Estimates, from a fitted model

Columns: ML-estimated band gap [eV]; ML-estimated room-temperature thermal conductivity [W/(m K)]; ML-estimated temperature of fusion [K]
GaInMgTe₄ [No. 82] = 1.73, 1.5, 1064
FeSbSe = 0.26, 5.9, 1300
SnMgLi₂S₄ = 3.22, 4.4, 1214
Bi₂S₀.₉₄Se₀.₀₆I₂O₁₁ = 3.75, 0.8, 890
ordered KTe₀.₅Se₁.₅ = 1.79, 0.64, 717
BaZnSe2 = 2.68, 1.1, 1450
Sn₂Y₂Te₃Se₂ = 0.59, 0.9, 1384
Tb₂Ba₃O₅Br₂ [No. 139] = 4.65, 1.6, 1889
Pb₃Na₂C₃O₉Cl₂ = 4.14, 1.0, 1010
tellurium(II) iodide (TeI₂) = 1.48, 0.9, 544
Br₃KSr = 6.21, 0.9, 920
C2CoN2Se2 [C2/m] = 2.89, 4.0, 659
EuCsGeS₄ = 1.83, 1.2, 1166
Sr₀.₈Ba₀.₂In₂As₂ = 0.35, 2.2, 1305
Fe₃Sn₂P₃Ru₉O₂₃ = 1.23, 3.3, 1432
SbAlF₈ = 6.57, 3.1, 613
Sc₃Si₆P₁₁ = 0.97, 5.3, 1433
Zn₀.₃Cu₀.₇OP₀.₀₈ [No. 186] = 1.98, 2.5, 1369
HgLaCsTe₃ = 1.87, 0.47, 1169
Ag2S3.94Se0.06SiZn = 3.16, 0.50, 1205
Eu₀.₈₃Sr₀.₁₇O = 1.19, 2.0, 2224
Fe₂.₄Y₀.₆Se₄ = 0.35, 2.0, 1328
Ge₂Sm₄S₃O₇ [No. 141] = 3.22, 2.3, 1856
Ba₀.₇₀₅₆Eu₁.₀₅₈₄H₂.₅₂₉I = 2.14, 1.9, 1035
Tl₃Mn₃Na₂Br₃Cl₈ = 3.77, 0.51, 705
Na₁.₂₅Li₀.₇₅Hg₃Ge₂S₈ = 2.63, 0.64, 922
Pb0.71Cu0.29S = 0.83, 0.74, 985
K₀.₈₅Na₀.₁₅CuSnSe₃ = 1.29, 0.61, 882
Sb₀.₇₆Bi₀.₂₄SI = 1.71, 0.73, 716
La₃AsCl₂O₅ [No. 9] = 4.42, 1.8, 1607
ZnCs₂H₁₂S₂O₁₄ = 6.33, 0.8, 577
CuGa₃Na₂Se₆ = 1.97, 1.1, 1027